Within ML-r²SCAN+rVV10, Cr₂PdO₈ (No. 181) (for T = 300 K) is found to have a 50% quantile of the κ_L-weighted phonon frequency distribution of 49.1 1/cm.
Within ML-r²SCAN+U, Sr5Cr2FeO12F (P1) is found to have a ΔE to next CB (same spin) of 0.02 eV.
Ga₄ZrHf (No. 187) was studied in ML-r2SCAN, where its speed of sound (transverse waves) equals 2.76 km/s.
Within ML-r²SCAN + spin-orbit coupling, GeBPO₅ (No. 2) is found to have a valence-band spin splitting of 0.00 meV.
Within ML-r²SCAN+rVV10, InAs (110) [F4̄3m] covered by KSmS₂ (101̄4) [R3̄m] is found to have an interface dipole potential step ΔV of -1.11 eV.
Within ML-r2SCAN, NpZr₃GeClO₁₀ (No. 12) is found to have an energy spacing of the two uppermost valence bands of 0.154 eV.
the junction between GaAs₀.₅Sb₀.₅ and AlAs₀.₃₁₂₅P₀.₅₆₂₅Sb₀.₁₂₅, coherently strained to (001)-oriented GaAs was studied in ML-HSE06 + spin-orbit coupling, where its estimated band gap E_g of GaAs₀.₅Sb₀.₅ equals 0.85 eV.
Co₂FeAl (111) [Fm3̄m] covered by NiAl (110) [Pm3̄m], lattice match 2 was studied in ML-r²SCAN+rVV10, where its ΔΦ (NiAl relative to Co₂FeAl) equals 0.79 eV.
Ga₂K₂TeS₃ (No. 2) was studied in ML-r²SCAN+rVV10 shifted to the HSE06 gap, where its long-wavelength Δn equals 0.150.
S on W's site in W9Se13S17 (P1) (in the growth that favours it most) was studied in ML-r²SCAN with HSE06 band edges (remark: further charges may be stable), where its formation energy (charge +2, Fermi level at VBM) equals 2.83 eV.
the Sc₂Y₂Ba₃Po₉ (011̄2) surface (No. 148) (from the bulk band edges) was studied in ML-r2SCAN, where its conduction band minimum below the vacuum level equals 3.39 eV.
Within ML-r²SCAN+rVV10, amorphous Sn48Zn25In16Zr11 oxide (remark: a learned potential made the glass) is found to have an average cation coordination of 5.55.